# Output of a DFT surrogate for known or invented materials (not simulated directly)

Within ML-DFT (r2SCAN), Ti₃InZn₂ in P4/mmm is found to have a plasma frequency of 3.6 eV. ScNi₄Al₃ in R-3m was studied in ML-DFT (r2SCAN), where its plasma frequency equals 5.2 eV.